Values estimated by a neural network for real and hypothetical materials (not calculations):

1. Ti3Ru2Ge3 in P63/mcm: ML-r²SCAN+rVV10 lead of parallel spins over the best other order -2 meV per magnetic atom
2. P42/nmc HfO2(101) on I41/amd HfSiO4(101): ML-r²SCAN+rVV10 interface dipole 0.67 eV
3. Cs2Rb5O2Br3 in I4/mmm: ML-r²SCAN+rVV10 volume 35.7 Å³ per atom
4. Bi2OS2 in Immm: ML-r²SCAN+rVV10 elastic constant (C12) 39 GPa
5. Ta2Se(001)/Ni3N(0001) interface: ML-r²SCAN+rVV10 shortest distance across 2.27 Å
6. Ti6Ni16Sn7 in Fm-3m: ML-DFT-r2SCAN Debye temperature 383 K
7. rubidium zirconate in Cmcm: ML-DFT-r2SCAN reflectance below the gap 0.076
8. Rb2SnCl6(110)/RuTe2(100) interface: ML-r²SCAN+rVV10 shortest distance across 2.80 Å
9. K7TaO6 in R3: ML-DFT-r2SCAN mean phonon frequency 231 cm-1
10. C14H12O4Se in Cc: ML-r²SCAN+rVV10 estimated least direct gap 3.34 eV
11. MnAuTe2 in R3m: ML-r²SCAN+rVV10 permittivity at 633 nm (ε2) 7.2
12. silver hexachlororhenate in P-3: ML-DFT-r2SCAN lead of parallel spins over the best other order -18 meV per magnetic atom
13. C18H16O4Cd2 in P-1: ML-r²SCAN+rVV10 shifted to the HSE06 gap direct absorption at 589 nm 0.0 per μm
14. ordered CuInSe0.5S1.5 in C2, magnesium on the indium site (Mg_In), growth conditions most conducive to defect formation: ML-r²SCAN with HSE06 band edges (remark: further charges may be stable) formation energy with Fermi level at valence band top (charge 0) 0.96 eV
15. Mg10Sc10Zn5Co5Cu6Ni4 in P-4m2: ML-DFT-r2SCAN elastic constant (C13) 65 GPa
16. LaNi2Hg2As2O10 in C2/c, 300 K: ML-DFT-r2SCAN tunnelling percent of conductivity 21.8